Task: estimate the ML-r²SCAN+rVV10 result for tungsten carbide-type molybdenum monocarbide (10−10) covered by thallium (0001) (remark: this method failed a lab check).
Answer: work of interfacial separation per unit area 1.60 J/m²